# A fitted model's guesses

| Compound | Method | Remark | Schottky barrier Φn [eV] |
|---|---|---|---|
| CdZnTe2 (110) covered by ScAl3 | ML-r2SCAN with HSE06 band edges | this method failed a lab check | 0.48 |
| Ge (100) covered by TaIr | ML-r2SCAN with HSE06 band edges | this method failed a lab check | 0.53 |
| Si (111) covered by ScB2 | ML-r2SCAN with HSE06 band edges | this method failed a lab check | 0.33 |
| diamond (100) covered by ErBi | ML-r2SCAN with HSE06 band edges | this method failed a lab check; 4f levels left out | 4.37 |
| 6H-SiC (000-1) covered by LuB2 | ML-r2SCAN with HSE06 band edges | this method failed a lab check | 0.88 |
| GaN (0001) covered by AgZn | ML-r2SCAN with HSE06 band edges | this method failed a lab check | 0.93 |
| PtGa2 on AlN(10-10) | ML-r2SCAN with HSE06 band edges | this method failed a lab check | 2.97 |
| NbB on InGaAs2(001) | ML-r2SCAN with HSE06 band edges | this method failed a lab check | -0.01 |
| YIr2 on ZnO(000-1) | ML-r2SCAN with HSE06 band edges | this method failed a lab check | -0.04 |
| CdZnTe2 (001) covered by ScGe | ML-r2SCAN with HSE06 band edges | this method failed a lab check | 0.50 |
| SiGe (100) covered by NiP | ML-r2SCAN with HSE06 band edges | this method failed a lab check | 0.72 |
| Ge (110) covered by Ni5Ga3 | ML-r2SCAN with HSE06 band edges | this method failed a lab check | 0.52 |
| GaN (10-10) covered by VAu2 | ML-r2SCAN with HSE06 band edges | this method failed a lab check | 0.81 |
| AlGaAs2 (110) covered by Ni2In3 | ML-r2SCAN with HSE06 band edges | this method failed a lab check | 0.99 |
| F-terminated diamond (100) covered by WIr | ML-r2SCAN with HSE06 band edges | this method failed a lab check | 1.36 |
| AlAs (001) covered by Ti2Cu3 | ML-r2SCAN with HSE06 band edges | this method failed a lab check | 0.75 |